Machine-learning estimates, not calculations

We ran estimated HSE06 hybrid DFT on the complex formed by a Zr substitutional on Si and a Fe interstitial in beta-Si3N4 (remark: shallow levels aren't counted) and found that its (1+/0) thermodynamic transition level above the valence band edge is 2.91 eV. We ran surrogate HSE06 hybrid DFT on Fe on Al's site next to interstitial C in alpha-Al2O3 in R-3c (remark: shallow levels aren't counted) and found that its (1-/2-) thermodynamic transition level above the valence band edge is 5.75 eV. We ran ML-predicted HSE06 hybrid DFT on the complex formed by a Li substitutional on Zr and a Ti substitutional on Zr in monoclinic ZrO2 in P21/c, #14 (remark: shallow levels aren't counted) and found that its (3-/4-) thermodynamic transition level above the valence band edge is 4.49 eV. When the complex formed by a Li substitutional on Zn and a vacant S site in zincblende ZnS is calculated with ML-estimated HSE06 hybrid DFT (remark: shallow levels aren't counted), the (1+/1-) thermodynamic transition level below the conduction band edge is 1.4 eV. When Al on B's site next to As on B's site in h-BN in P63/mmc is calculated with ML-estimated HSE06 hybrid DFT (remark: shallow levels aren't counted), the (2+/1+) thermodynamic transition level above the valence band edge is 2.15 eV. We ran estimated HSE06 hybrid DFT on the complex formed by a La substitutional on Sc and a P substitutional on Sc in cubic Sc2O3 (remark: shallow levels aren't counted) and found that its (2+/0) thermodynamic transition level above the valence band edge is 3.87 eV. When the complex formed by an O substitutional on N and a Sn substitutional on Al in wurtzite AlN is calculated with surrogate HSE06 hybrid DFT (remark: shallow levels aren't counted), the (2+/0) thermodynamic transition level below the conduction band edge is 2.52 eV. We ran estimated HSE06 hybrid DFT on the complex formed by a Cu substitutional on Hf and a Cu substitutional on Hf in baddeleyite-type HfO2 (remark: shallow levels aren't counted) and found that its (2-/3-) thermodynamic transition level above the valence band edge is 2.25 eV. When Sb_i migration in anatase TiO2 (q = +3) is calculated with ML-r2SCAN meta-GGA, the migration barrier is 1.49 eV. We ran ML-HSE06 hybrid DFT on the complex formed by an Au substitutional on Ge and an O interstitial in zincblende Si0.5Ge0.5 (an ordered alloy) and found that its Eb for neutral defects (energy cost of separating the pair) is 0.56 eV. When Ni_i migration in diamond-cubic Ge (q = +1) is calculated with ML-predicted r2SCAN meta-GGA, the migration barrier is 0.12 eV. When the complex formed by a Ga substitutional on Ca and a Ti substitutional on Ca in cubic CaF2 is calculated with ML-HSE06 hybrid DFT, the Eb for neutral defects (energy cost of separating the pair) is 0.78 eV. We ran ML-estimated HSE06 hybrid DFT on the complex formed by a La substitutional on Ga and a Sn substitutional on Ga in monoclinic Ga2O3 (remark: shallow levels aren't counted) and found that its (2+/1+) thermodynamic transition level above the valence band edge is 0.32 eV. We ran surrogate HSE06 hybrid DFT on the complex formed by a C substitutional on N and a vanadium interstitial in wurtzite GaN in P63mc, #186 and found that its Eb for C_N¹⁻ + vanadium_i²⁺ -> (C_N-vanadium_i)¹⁺ (energy cost of separating the pair) is 1.59 eV. When the complex formed by a Be substitutional on Ge and a F substitutional on O in rutile GeO2 in P42/mnm, #136 is calculated with surrogate HSE06 hybrid DFT (remark: shallow levels aren't counted), the (0/1-) thermodynamic transition level above the valence band edge is 0.92 eV. We ran surrogate HSE06 hybrid DFT on the complex formed by a substitutional Y dopant and a N interstitial in diamond cubic Si and found that its Eb for Y_Si¹⁻ + N_i¹⁺ -> (Y_Si-N_i)⁰ (energy cost of separating the pair) is 1.47 eV. We ran surrogate r2SCAN meta-GGA on Ga migration by the interstitial mechanism in MoS2 in P63/mmc (bulk 2H, charge +3) and found that its migration barrier is 1.08 eV. We ran ML-estimated HSE06 hybrid DFT on the complex formed by a Cl interstitial and a H interstitial in rutile SnO2 and found that its Eb for Cl_i¹⁺ + H_i¹⁺ + 2 e⁻ -> (Cl_i-H_i)⁰ (energy cost of separating the pair) is 0.08 eV. When the complex formed by a Li substitutional on Si and a Zr substitutional on Si in alpha-quartz SiO2 is calculated with ML-estimated HSE06 hybrid DFT (remark: shallow levels aren't counted), the (0/1-) thermodynamic transition level above the valence band edge is 2.07 eV. We ran ML-predicted HSE06 hybrid DFT on the complex formed by a substitutional Si dopant and interstitial C in diamond (C) and found that its Eb for Fermi level at the valence band maximum (energy cost of separating the pair) is 1.29 eV. When the complex formed by a Ba substitutional on Ce and a N substitutional on O in fluorite CeO2 is calculated with estimated HSE06 hybrid DFT (remark: shallow levels aren't counted), the (5+/3+) thermodynamic transition level above the valence band edge is 0.75 eV. We ran ML-predicted HSE06 hybrid DFT on the complex formed by an Al substitutional on C and a N substitutional on C in 4H-SiC in P63mc, #186 and found that its Eb for Al_C⁰ + N_C¹⁺ -> (Al_C-N_C)¹⁺ (energy cost of separating the pair) is 0.37 eV. We ran ML-predicted HSE06 hybrid DFT on the complex formed by an O substitutional on As and a Be interstitial in zincblende GaAs in F-43m, #216 and found that its Eb for Fermi level at the conduction band minimum (energy cost of separating the pair) is 1.3 eV. When the complex formed by a K substitutional on Hf and a S substitutional on O in ordered Hf0.5Zr0.5O2 in Pc, #7 (an ordered alloy) is calculated with ML-predicted HSE06 hybrid DFT, the Eb for K_Hf³⁻ + S_O²⁺ -> (K_Hf-S_O)¹⁻ (energy cost of separating the pair) is 2.08 eV.